Q: What does ML-r2SCAN give for S24 Tm19 (space group C2/m) (remark: probably metallic, and in good metals electrons carry most of the heat)?
A: The minimum lattice thermal conductivity is 0.680 W/(m K).

Task: estimate the ML-r2SCAN result for Rh9 Si2 Sr3 Y3 (space group I$\bar{4}$2m).
Answer: width of hyperbolic range 0.000 eV